Machine-learning estimates, not calculations

We ran surrogate r2SCAN+rVV10 on Mg (0001) deposited on orthorhombic BaTiO3 (100) (remark: this method failed a lab check: work of separation) and found that its work of separation is 1.32 J/m2. We ran surrogate r2SCAN+rVV10 on LaRh (010) deposited on MoSi2 (110) and found that its work of separation is 2.46 J/m2. We ran surrogate r2SCAN+rVV10 on I41md NbAs(001) on R-3m PtTe(0001) and found that its work of separation is 2.48 J/m2. We ran surrogate r2SCAN+rVV10 on the Ag (111)–cubic perovskite-structured KTaO3 (110) interface (remark: this method failed a lab check: a work of adhesion's change between two substrates) and found that its work of separation is 0.63 J/m2. We ran surrogate r2SCAN+rVV10 on Pnnm NiSb2(010) on P63/mmc Ti2AlC(0001) and found that its work of separation is 2.98 J/m2. We ran surrogate r2SCAN+rVV10 on SiO2 (110) (I-42d) deposited on Zr3GeO8 (001) and found that its work of separation is 2.72 J/m2. When Ni3Sn4 (001) deposited on Nb3Sn (100) is calculated with surrogate r2SCAN+rVV10, the work of separation is 2.93 J/m2. When Ni3Ge (100) deposited on tetragonal YSi2 (001) is calculated with surrogate r2SCAN+rVV10, the work of separation is 4.67 J/m2. We ran surrogate r2SCAN+rVV10 on VNi3 (001) deposited on MgF2 (100) (remark: this method failed a lab check: work of separation) and found that its work of separation is 0.71 J/m2. We ran surrogate r2SCAN+rVV10 on Pm-3m HoRh(111) on Pm-3m RuAl(110) and found that its work of separation is 3.52 J/m2. When Cmcm TiSi2(010) on Pc Ag2ZnSiO4(010) is calculated with surrogate r2SCAN+rVV10 (remark: this method failed a lab check: work of separation), the work of separation is 2.17 J/m2. We ran surrogate r2SCAN+rVV10 on Pm-3m CuAu3(110) on P4/nmm AgLaOS(001) (remark: this method failed a lab check: work of separation) and found that its work of separation is 1.87 J/m2. When NbSe2 (0001) deposited on Co2MnGa (100) is calculated with surrogate r2SCAN+rVV10, the work of separation is 1.85 J/m2. We ran surrogate r2SCAN+rVV10 on Cr2AlC (10-10) deposited on VB (010) and found that its work of separation is 4.11 J/m2. We ran surrogate r2SCAN+rVV10 on the Tl (0001)–wurtzite-structured ZnO (11−20) interface (remark: this method failed a lab check: a work of adhesion's change between two substrates) and found that its work of separation is 0.7 J/m2. When the NiAl (110)–rutile-structured IrO2 (110) interface is calculated with surrogate r2SCAN+rVV10 (remark: this method has passed no lab check, and failed one on pairs that react), the work of separation is 3.09 J/m2.